BL YSe3 / ML-r2SCAN+rVV10 (remark: this method failed a lab check) / energy per unit area required to separate the layers: 0.372 J m-2
BL CuTe2I / ML-r2SCAN+rVV10 (remark: this method failed a lab check) / energy per unit area required to separate the layers: 0.301 J m-2
BL ScAgP2S6 / ML-r2SCAN+rVV10 (remark: this method failed a lab check) / energy per unit area required to separate the layers: 0.242 J m-2
BL MnGeS3 / ML-r2SCAN+rVV10 (remark: this method failed a lab check) / energy per unit area required to separate the layers: 0.272 J m-2
bilayer NbFeTe2 / ML-r2SCAN+rVV10 (remark: this method failed a lab check) / energy per unit area required to separate the layers: 0.356 J m-2
BL InS2 / ML-r2SCAN+rVV10 (remark: this method failed a lab check) / energy per unit area required to separate the layers: 0.288 J m-2
bilayer V3SeI7 / ML-r2SCAN+rVV10 (remark: this method failed a lab check) / energy per unit area required to separate the layers: 0.234 J m-2
BL Y2S3 / ML-r2SCAN+rVV10 (remark: this method failed a lab check) / energy per unit area required to separate the layers: 0.296 J m-2
BL CoTe / ML-r2SCAN+rVV10 (remark: this method failed a lab check) / energy per unit area required to separate the layers: 0.368 J m-2
BL ZnI2 / ML-r2SCAN+rVV10 (remark: this method failed a lab check) / energy per unit area required to separate the layers: 0.189 J m-2
BL Li2Pt(OH)6 / ML-r2SCAN+rVV10 (remark: this method failed a lab check) / energy per unit area required to separate the layers: 0.720 J m-2
BL ZrSe5 / ML-r2SCAN+rVV10 (remark: this method failed a lab check) / energy per unit area required to separate the layers: 0.275 J m-2
BL CuC2NH2Br / ML-r2SCAN+rVV10 (remark: this method failed a lab check) / energy per unit area required to separate the layers: 0.269 J m-2
BL YIO3 / ML-r2SCAN+rVV10 (remark: this method failed a lab check) / energy per unit area required to separate the layers: 0.442 J m-2
bilayer SnF(OH) / ML-r2SCAN+rVV10 (remark: this method failed a lab check) / energy per unit area required to separate the layers: 0.528 J m-2
bilayer LiReO2F4 / ML-r2SCAN+rVV10 (remark: this method failed a lab check) / energy per unit area required to separate the layers: 0.296 J m-2
BL V2NiSe6 / ML-r2SCAN+rVV10 (remark: this method failed a lab check) / energy per unit area required to separate the layers: 0.365 J m-2
BL Al2Si4O11 / ML-r2SCAN+rVV10 (remark: this method failed a lab check) / energy per unit area required to separate the layers: 0.239 J m-2
BL Mn2SbTe2 / ML-r2SCAN+rVV10 (remark: this method failed a lab check) / energy per unit area required to separate the layers: 0.441 J m-2
BL Sc2NiSe4 / ML-r2SCAN+rVV10 (remark: this method failed a lab check) / energy per unit area required to separate the layers: 0.330 J m-2
BL AgGaP2Se6 / ML-r2SCAN+rVV10 (remark: this method failed a lab check) / energy per unit area required to separate the layers: 0.266 J m-2
bilayer CaHBr / ML-r2SCAN+rVV10 (remark: this method failed a lab check) / energy per unit area required to separate the layers: 0.278 J m-2
BL VAsTe3 / ML-r2SCAN+rVV10 (remark: this method failed a lab check) / energy per unit area required to separate the layers: 0.317 J m-2
bilayer CuC2S2O6F6 / ML-r2SCAN+rVV10 (remark: this method failed a lab check) / energy per unit area required to separate the layers: 0.162 J m-2
BL VPS4 / ML-r2SCAN+rVV10 (remark: this method failed a lab check) / energy per unit area required to separate the layers: 0.246 J m-2
BL ThNI / ML-r2SCAN+rVV10 (remark: this method failed a lab check) / energy per unit area required to separate the layers: 0.277 J m-2
BL SiSb2Te4 / ML-r2SCAN+rVV10 (remark: this method failed a lab check) / energy per unit area required to separate the layers: 0.329 J m-2
bilayer CrTaS4 / ML-r2SCAN+rVV10 (remark: this method failed a lab check) / energy per unit area required to separate the layers: 0.322 J m-2
bilayer CaZrBr6 / ML-r2SCAN+rVV10 (remark: this method failed a lab check) / energy per unit area required to separate the layers: 0.205 J m-2
BL NbIrTe4 / ML-r2SCAN+rVV10 (remark: this method failed a lab check) / energy per unit area required to separate the layers: 0.364 J m-2
BL GeTeO3(H2O) / ML-r2SCAN+rVV10 (remark: this method failed a lab check) / energy per unit area required to separate the layers: 0.376 J m-2